Surrogate-model predictions

With ML-predicted HSE06, we obtain for C at an interstitial site and an interstitial H atom on neighbouring sites in polar orthorhombic HfO2 (remark: shallow levels aren't counted) a transition level above valence band (-1/-3) of 4.57 eV.

Calculations on Ge on Hf's site next to Si on Zr's site in HfZrO4 in Pc (an ordered alloy) with ML-estimated HSE06 (remark: shallow levels aren't counted) yield a thermodynamic charge transition level (0/-2) from the valence band of 4.2 eV.

Calculations on Ta at a Ga site next to interstitial Be in beta-Ga2O3 in C2/m with ML-HSE06 (remark: shallow levels aren't counted) yield a transition level above valence band (+2/0) of 3.99 eV.